GaIn2Li4Ge (space group Pmn2_1) / ML-r2SCAN / heat of formation: -0.3 eV/atom
BiY4Te3 (space group I4/mmm) / ML-r²SCAN+rVV10 / heat of formation: -1.5 eV/atom
Ti4Zr3GeO16 (space group C2) / ML-HSE06 / heat of formation: -3.1 eV/atom
Sr2Ge3Al2 (space group C2/m) / ML-r2SCAN / heat of formation: -0.5 eV/atom